Ca2AlSbO6 in R3 by ML-r2SCAN meta-GGA -> estimated spin-orbit-corrected direct band-gap energy 4.18 eV
MgZn2Be2Te5 in Pna21 by ML-r2SCAN+rVV10 -> estimated spin-orbit-corrected direct band-gap energy 2.32 eV
rubidium hexabromoplatinate (Rb2PtBr6) in Fm-3m by ML-r2SCAN+rVV10 -> estimated spin-orbit-corrected direct band-gap energy 1.25 eV
NaYRuH6 in F-43m by ML-HSE06 hybrid DFT -> estimated spin-orbit-corrected direct band-gap energy 3.96 eV
SnCdTe2 in Pnma by ML-HSE06 hybrid DFT -> estimated spin-orbit-corrected direct band-gap energy 1.16 eV
Pr2PbS5 in Pbam by ML-r2SCAN meta-GGA (remark: 4f levels left out) -> estimated spin-orbit-corrected direct band-gap energy 0.35 eV
Na2SiO3 in Pnma by ML-HSE06 hybrid DFT -> estimated spin-orbit-corrected direct band-gap energy 5.70 eV
ordered CdSn0.5Ge0.5As2 in I-4 by ML-HSE06 hybrid DFT -> estimated spin-orbit-corrected direct band-gap energy 0.28 eV
Li3Ac3SiSe3O5 in P21 by ML-r2SCAN meta-GGA -> estimated spin-orbit-corrected direct band-gap energy 3.37 eV
Ag3CrF6 in P21/c by ML-r2SCAN meta-GGA -> estimated spin-orbit-corrected direct band-gap energy 1.68 eV
LiBaSb in P63/mmc by ML-HSE06 hybrid DFT -> estimated spin-orbit-corrected direct band-gap energy 1.27 eV
ZnTeF6 in R-3 by ML-r2SCAN meta-GGA -> estimated spin-orbit-corrected direct band-gap energy 4.27 eV